Machine-learning estimates, not calculations

| Compound | Space group | Case | Functional | Remark | Result |
|---|---|---|---|---|---|
| InGaZnO₄ | P2/m | Ga_{Zn}-Zn_{O} associate, ordered mixed crystal | surrogate HSE06 | shallow levels aren't counted | (0/−) thermodynamic transition level above the valence band edge 2.2 eV |
| cubic BAs | F4̄3m | F_{As}-N_{As} associate | surrogate HSE06 | shallow levels aren't counted | (2+/+) thermodynamic transition level above the valence band edge 0.24 eV |
| corundum (Al₂O₃) | - | Fe_{Al}-Li_{Al} associate | surrogate HSE06 | shallow levels aren't counted | (−/2−) thermodynamic transition level above the valence band edge 2.14 eV |
| diamond cubic Si | Fd-3m | interstitial Cl next to interstitial Mn | ML-HSE06 | shallow levels aren't counted | (2+/+) thermodynamic transition level above the valence band edge 0.51 eV |
| CuAu-I ordered InGaAs₂ | - | Zn_{Ga}-Mnᵢ associate, ordered mixed crystal | ML-predicted HSE06 | shallow levels aren't counted | (+/0) thermodynamic transition level above the valence band edge 0.58 eV |
| HfO₂ | Pca2₁ | Nb_{Hf}-Zr_{Hf} associate | estimated HSE06 | shallow levels aren't counted | (3−/4−) thermodynamic transition level above the valence band edge 5.82 eV |
| HfZrO4 | Pc | Br on O's site next to F on O's site, an ordered alloy | estimated HSE06 | shallow levels aren't counted | (2+/0) thermodynamic transition level above the valence band edge 4.81 eV |
| MgO | Fm-3m | As on O's site next to interstitial Cu | ML-estimated HSE06 | shallow levels aren't counted | (5+/4+) thermodynamic transition level above the valence band edge 0.26 eV |
| low quartz (SiO₂) | - | Be_{Si}-P_{Si} associate | ML-predicted HSE06 | shallow levels aren't counted | (+/0) thermodynamic transition level above the valence band edge 1.08 eV |
| cubic Y₂O₃ | - | Ca_{Y}-Sr_{Y} associate | ML-estimated HSE06 | shallow levels aren't counted | (0/−) thermodynamic transition level above the valence band edge 0.96 eV |
| C | Fd-3m | Mg on C's site next to Se on C's site | ML-estimated HSE06 | shallow levels aren't counted | (0/−) thermodynamic transition level above the valence band edge 4.76 eV |
| 2H-MoS₂ | - | Ag_{Mo}-Sb_{Mo} associate | estimated HSE06 | shallow levels aren't counted | (0/−) thermodynamic transition level above the valence band edge 0.16 eV |